ML-r2SCAN+rVV10 with HSE06 band edges predicts that the CaZrO3 (001)/Tl (0001) interface has an electron barrier height of 1.81 eV.